# ML estimates for materials that may not exist

We ran ML-r2SCAN+rVV10 with HSE06 band edges on monolayer α-In2Se3 (tetrahedral In down) on IrO2(110) (remark: this method failed a lab check) and found that its electron barrier is 0.7 eV.